Machine-learning estimates, not calculations

zinc-blende AlAs, first-neighbour pair formed by Hf at a site normally held by Al and a single Al vacancy | surrogate HSE06 | binding energy (positive if they attract) (Fermi level at mid-gap) 1.03 eV
baddeleyite (ZrO2), F_i-N_i complex | surrogate HSE06 | binding energy of the complex formed via F_i(0) + N_i(+2) → F_i–N_i(+2) 1.31 eV
wurtzite AlN, Mg_Al substitution paired with a N interstitial | estimated HSE06 | binding energy of the pair in charge state -2 -0.37 eV
hexagonal GaN, Sr at a Ga site beside an As atom occupying a N site | ML-estimated HSE06 | energy lowering upon pairing, As_N(0) + Sr_Ga(-1) → As_N–Sr_Ga(-1) -0.35 eV
θ-Al2O3 [C2/m], O on the Al sublattice as a nearest neighbour of As occupying one Al site | ML-predicted HSE06 | complex binding energy, As_Al(+2) + O_Al(+1) → As_Al–O_Al(+3) -0.62 eV
C [Fd-3m], interstitial nitrogen beside interstitial copper | estimated HSE06 | binding energy of the neutral pair 3.62 eV
beta-Si3N4 [P63/m], P_Si-C_i pair | ML-predicted HSE06 | energy lowering upon pairing, P_Si(+1) + C_i(+1) → P_Si–C_i(+2) -0.45 eV
rutile SnO2, interstitial H in the first coordination shell of interstitial N | ML-estimated HSE06 | complex binding energy, H_i(+1) + N_i(+2) → H_i–N_i(+3) -0.51 eV
zinc-blende GaP, nearest-neighbour pair of the Na interstitial and substitutional Cd on the Ga site | ML-HSE06 | pair binding energy (Cd_Ga(-1) + Na_i(+1) → Cd_Ga–Na_i(0)) 0.51 eV
rhombohedral LaAlO3, I occupying one O site as a nearest neighbour of Sc substituting for La | ML-predicted HSE06 | binding energy, neutral complex from neutral partners 0.68 eV
HfZrO4 [Pc], extra, interstitial H atom beside substitutional I on the O sublattice, an ordered alloy | estimated HSE06 | fixed-charge binding energy (q = +6) -0.33 eV
HfSiO4 [I41/amd], Fe_Si substitutional defect with substitutional F on the O site as its nearest neighbour | estimated HSE06 | binding energy (attraction positive) for F_O(+1) + Fe_Si(-2) → F_O–Fe_Si(-1) 1.85 eV
3C-SiC, Sc_Si-H_i pair | ML-predicted HSE06 | energy released by the reaction Sc_Si(-1) + H_i(+1) → Sc_Si–H_i(0) 1.75 eV
sinoite (Si2N2O), Zr substituting for Si and F substituting for O on neighbouring sites | ML-HSE06 | charge-conserving binding energy for F_O(+1) + Zr_Si(0) → F_O–Zr_Si(+1) 0.82 eV
zinc-blende CdTe, silver in place of one cadmium atom next to hafnium substituting for cadmium | estimated HSE06 | binding energy (positive if they attract) (between neutral defects) 1.9 eV
ZnTe [F-43m], Cl on Te's site next to Fe on Zn's site | surrogate HSE06 | binding energy of the neutral pair 0.36 eV
diamond-cubic Ge, extra, interstitial Cl atom paired with a Li atom at an interstitial site | surrogate HSE06 | fixed-charge binding energy for Cl_i(0) + Li_i(+1) + e⁻ → Cl_i–Li_i(0) 0.46 eV
wurtzite ZnO [P63mc], Cl_O-O_Zn pair | ML-predicted HSE06 | binding energy (positive if they attract) (between neutral defects) 2.34 eV
cubic BAs [F-43m], F_As substitutional defect as a nearest neighbour of C substituting for As | surrogate HSE06 | pair binding energy for a Fermi level at mid-gap 0.82 eV
bulk hexagonal BN, Mg-on-B substitution as a nearest neighbour of Ga occupying one B site | surrogate HSE06 | reaction energy gain for Ga_B(0) + Mg_B(+1) → Ga_B–Mg_B(+1) 0.81 eV
monoclinic HfO2 [P21/c], nearest-neighbour pair of the Sc-on-Hf substitution and a single P atom replacing O | surrogate HSE06 | association energy for P_O(+3) + Sc_Hf(-1) → P_O–Sc_Hf(+2) 1.34 eV
silicon, S on Si's site next to interstitial Na | surrogate HSE06 | binding energy (positive if they attract) (S_Si(0) + Na_i(+1) + e⁻ → S_Si–Na_i(0)) 0.78 eV
quartz (SiO2) [P3221], As on Si's site next to interstitial K | ML-estimated HSE06 | binding energy, neutral complex from neutral partners 4.86 eV
2H-WSe2, silver at a tungsten site next to substitutional lithium on the tungsten sublattice | ML-HSE06 | complex binding energy, Ag_W(0) + Li_W(-1) → Ag_W–Li_W(-1) 1.5 eV
zinc-blende ZnSe [F-43m], Al on Zn's site next to Sb on Zn's site | ML-HSE06 | binding energy for E_F pinned at mid-gap -0.19 eV
zircon, ZrSiO4, single Ta atom replacing Zr in the first coordination shell of the Zr-on-O substitution | surrogate HSE06 | binding energy (positive if they attract) (between neutral defects) 1.7 eV
hexagonal La2O3 [P-3m1], Sn_La substitution next to Y replacing a La atom | ML-HSE06 | charge-conserving binding energy for Sn_La(-1) + Y_La(0) → Sn_La–Y_La(-1) 0.1 eV
cubic ZnS, nearest-neighbour configuration of the Zn vacancy and an interstitial Ni atom | ML-predicted HSE06 | binding energy associated with v_Zn(-2) + Ni_i(0) → v_Zn–Ni_i(-2) 0.7 eV
tetragonal GeO2, titanium substituting for germanium paired with interstitial lithium | estimated HSE06 | binding energy for Ti_Ge(0) + Li_i(+1) → Ti_Ge–Li_i(+1) 0.07 eV
crystalline InGaZnO4, with Ga and Zn ordered in rows, Fe on In's site next to Hf on In's site | ML-HSE06 | binding energy (attraction positive) for Fe_In(+1) + Hf_In(+1) → Fe_In–Hf_In(+2) -0.11 eV
cubic In2O3, Be occupying one In site and C substituting for O on neighbouring sites | ML-predicted HSE06 | binding energy (positive if they attract) (Be_In(-1) + C_O(+6) → Be_In–C_O(+5)) 4.24 eV
tetragonal SrTiO3 [I4/mcm], C_O-Si_Ti pair | ML-HSE06 | fixed-charge binding energy for C_O(+4) + Si_Ti(0) → C_O–Si_Ti(+4) 0.93 eV